Approximate values from a learned model for materials that may not exist (not calculations):

Crystal; Symmetry; Case; Method; Remark; Result
Hf2MnSi; #225; (110) surface plane; ML-r²SCAN; -; DFT-r2SCAN adsorption energy of atomic hydrogen -1.1 eV
Ru(0001) on Cu2O(111) (cuprite structure); -; -; ML-r2SCAN+rVV10; this method failed a lab check; work of separation 2.7 J/m^2
amorphous As69Mg31 oxynitride with 27% N; -; -; ML-r²SCAN; a learned potential made the glass; form. energy -1.7 eV per atom
Nb2Te4O13; #2; -; ML-HSE06; -; estimated bandgap 3.9 eV
PtAl2 on O-terminated diamond(001); -; -; ML-r2SCAN with HSE06 band edges; this method failed a lab check; φ_Bn 3.2 eV
amorphous Ge66Al34 oxynitride with 47% N; -; -; ML-r2SCAN+rVV10; a learned potential made the glass; energy of formation from the elements -1.4 eV per atom
Sr2YCoO5; Cc; -; ML-r2SCAN+U; -; effective mass of electrons 26 m0
amorphous Al0.8B0.2S1.5 on GaN; -; -; ML-r2SCAN with hybrid band edges; "a learned potential made the glass; this method failed a lab check"; CBO (Al0.8B0.2S1.5 relative to GaN) 2.1 eV
amorphous Co28Ni26Zr24Nb22; -; -; ML-r²SCAN; a learned potential made the glass; energy of formation from the elements -0.1 eV per atom
crystalline HfNb/a-ZrO2 gate stack, with 7 interfacial O atoms per nm²; -; -; ML-r²SCAN; "a learned potential made the glass; this method failed a lab check"; effective work function (EWF) 3.5 eV
crystalline Hf3Ru/a-HfO2 gate stack; -; -; ML-r²SCAN; a learned potential made the glass; unrelaxed W_sep 4.0 J/m^2
NaLiHg2SbAsO8; #146; -; ML-r2SCAN+U; -; effective mass of electrons 0.3 m0
VO(PO4); P4/n; -; ML-r²SCAN; -; ΔH_f -2.4 eV per atom
amorphous Sb49S24P14Ge13; -; -; ML-r2SCAN with HSE06's shift; "a learned potential made the glass; this method failed a lab check"; estimated band gap energy by the Tauc method 0.3 eV
amorphous C61B39 (mass density 2.718 g cm⁻³); -; -; ML-r2SCAN+rVV10; a learned potential made the glass; energy of formation from the elements 0.5 eV per atom
Ga6CuTe4S3; #2; -; ML-HSE06, on the structure from rev-vdW-DF2; -; high-frequency dielectric constant (HSE06) 7.6